Values estimated by a neural network (not calculations).

Crystal; Symmetry; System; Theory; Remark; Result
a-Si0.83Al0.09Y0.08OxNy (N/(N+O) = 0.85); -; -; ML-r²SCAN with HSE06's shift; "a learned potential made the glass; this method failed a lab check"; estimated Tauc gap 4.44 eV
bcc W(110) with a LaRh(010) overlayer, fit 3; -; -; ML-r²SCAN+rVV10; this method failed a lab check; work of separation 2.84 J/m²
YGaSiO5; Pnnm; (011) surface, from the bulk band edges; ML-HSE06; -; ionization energy 7.90 eV
HfRhPt; P-62m; -; ML-PBEsol; -; shear modulus 73 GPa
C6H2O2Br2Cl2; P1; -; ML-r²SCAN+rVV10; -; formation energy -0.27 eV per atom
AgAlS2; I-42d; calcium-for-silver substitution (CaAg); ML-r²SCAN with HSE06 band edges; further charges may be stable; transition level above valence band (+1/0) 3.14 eV
Au16CuIr3Sc20; Fmmm; -; ML-PBEsol; -; bulk modulus 122 GPa
stack with a mixed oxide of lutetium (50%) and promethium (50%) between amorphous SiO2 and amorphous HfO2; -; -; ML-r²SCAN; "a learned potential made the glass; this method failed a lab check; the HfO2 is largely crystalline"; threshold shift -0.399 V
O4Se8Sm7V; Pbam; -; ML-DD-r²SCANH with spin-orbit coupling; 4f levels left out; estimated band gap 2.25 eV
Nb2O6Sr; Pnma; -; ML-r²SCANh; without LO-TO splitting; highest zone-center phonon 912 cm⁻¹
GeLa2S4; Pnma; -; ML-r²SCAN; without LO-TO splitting; highest zone-center phonon 339 cm⁻¹
a-Si0.43B0.29Nb0.28O1.995; -; -; ML-r²SCAN+rVV10; a learned potential made the glass; Young's modulus 49.5 GPa
Br8CaGa2; C2/m; -; ML-r²SCAN+rVV10; -; hole mass 3.7 m_e
BaSnO3/K0.5Ag0.5NbO3 on BaZrO3(001); -; -; an ML model of a dielectric-dependent hybrid+SOC; this method failed a lab check; hole barrier from the first layer into the second -0.69 eV
O5W2Zn; P1; neutral vacant zinc site (VZn), under zinc-rich conditions; ML-r²SCAN; -; formation energy 0.98 eV
Ga2InSr2; C2/m; -; ML-r²SCAN; -; formation energy -0.54 eV per atom